{"formula": "ThAgAsO", "sg": "#129", "xc": "ML-r²SCAN", "in-plane (ab) hole effective mass [mₑ]": 0.192}
{"formula": "R-3m KPrO2(0001) on Pnma LaInO3(110), fit 2", "xc": "ML-r2SCAN+rVV10 with HSE06 band edges", "remark": "4f levels left out", "conduction band offset of the film with respect to the substrate [eV]": 1.96}
{"formula": "CaZnTi2O6", "sg": "Cmmm", "xc": "ML-HSE", "predicted direct band gap [eV]": 3.84}
{"formula": "Lu2Ti2Se7", "sg": "#12", "xc": "ML-r²SCAN", "band center of the strongest IR absorption [cm⁻¹]": 259}
{"formula": "Fr2K5O2Br3", "sg": "I4/mmm", "case": "neutral O vacancy", "xc": "ML-r²SCAN", "change in total supercell magnetisation on introducing a vacancy [Bohr magnetons]": 0.010}
{"formula": "NbFeCoRu", "sg": "#47", "xc": "ML-r²SCAN", "resistivity–mean free path product along the worst axis [×10⁻¹⁶ Ω m²]": 13.9}
{"formula": "MgZn7Te8", "sg": "P-1", "case": "at 300 K", "xc": "ML-r²SCAN", "lattice thermal conductivity at a crystallite size of 100 nm [W m⁻¹ K⁻¹]": 3.88}
{"formula": "RuZnAl3", "sg": "#14", "xc": "ML-r²SCAN", "hyperbolic window width [eV]": 0.000}
{"formula": "Zr2TiNbAl2", "sg": "#71", "xc": "ML-r²SCAN", "density of states at the Fermi energy [per eV per atom]": 0.80}
{"formula": "BaMnO2", "sg": "Cmcm", "xc": "ML-r²SCAN", "Froehlich coupling parameter of the electron polaron": 2.17}
{"formula": "Al2RuCl3", "sg": "#12", "xc": "ML-r2SCAN+D4", "min(E_non-FM) − E_FM [meV per magnetic atom]": -2}
{"formula": "potassium selenate (K2SeO4)", "sg": "#62", "xc": "ML-r²SCAN", "second-order elastic constant C44 [GPa]": 15.3}
{"formula": "BiTiSbO6", "sg": "#163", "xc": "ML-r²SCAN", "effective mass of electrons in the (001) plane [mₑ]": 0.86}
{"formula": "BiSiF7", "sg": "P21", "xc": "ML-r²SCAN", "∂E_g/∂p [meV/GPa]": 16}
{"formula": "Ag2HfS3", "sg": "#36", "case": "antisite hafnium on the sulfur sublattice", "xc": "ML-DD-RSH-CAM", "remark": "further charges may be stable", "E_CBM - E(-1/0) [eV]": 0.55}
{"formula": "AlBa2(OH)7", "sg": "#15", "xc": "ML-r²SCAN", "electronic dipole polarizability [Å³ per formula unit]": 16.5}